tetragonal Mn2WAl (#123) by ML-DFT-r2SCAN → elastic constant (C13) 107 GPa
monoclinic BaSF (#12) by ML-DFT-r2SCAN → elastic constant (C13) 33 GPa
Sr3Ge2P4 (P21/c) by ML-r2SCAN+rVV10 → elastic constant (C13) 30 GPa
Sc8CuNi4AgAu2 (Cmcm) by ML-DFT-r2SCAN → elastic constant (C13) 87 GPa
orthorhombic SrCe3S6 (#18) by ML-r2SCAN+rVV10 → elastic constant (C13) 40 GPa
Al6Zn3Ni4Ag8 (P4/mmm) by ML-DFT-r2SCAN → elastic constant (C13) 109 GPa
hexagonal ordered Pd2In0.5Ga0.5C (#187) by ML-DFT-r2SCAN → elastic constant (C13) 112 GPa
hexagonal Ti6GaAs2 (#189) by ML-DFT-r2SCAN → elastic constant (C13) 94 GPa